Estimates only: a machine-learned model predicted what each named method would give, and no value below is a calculation or measurement. Some random noise has been added.

Method: ML-estimated r2SCAN+rVV10; property: interfacial work of separation (both surfaces relaxed, impurity retained by the one that binds it more strongly); structure: Sb(0001) on LaPO4(010) (monazite structure) with 9.3 atoms/nm² of O trapped beneath the film (remark: this method failed a lab check: a work of adhesion's change between two substrates); value: about 0.4 J/m2.
The relaxed adhesion energy (work per area to split the interface, minimized over which surface keeps the impurity) obtained with ML-estimated r2SCAN for an overlayer of Rh(001) on ThO2(111) (fluorite structure) with 0.87 ML of H at the buried interface (remark: not checked against measurements) is 0.3 J/m².
ML-estimated r2SCAN+rVV10 | a film of Nb(110) on Mo2C(111) (ζ-Fe2N structure) with Cl impurities at 7.1e14 cm⁻² at the interface (remark: this method has passed no lab check, and failed one on pairs that react) | work of separation after relaxation | 0.8 J/m²
Property: relaxed work of separation (impurity left on the energetically preferred surface); system: the interface between TiAl(101) and HfO2(101) (tetragonal zirconia structure) containing 4.5 atoms of S per square nanometre (remark: not checked against measurements); ML-estimated r2SCAN value: 0.6 J/m2.
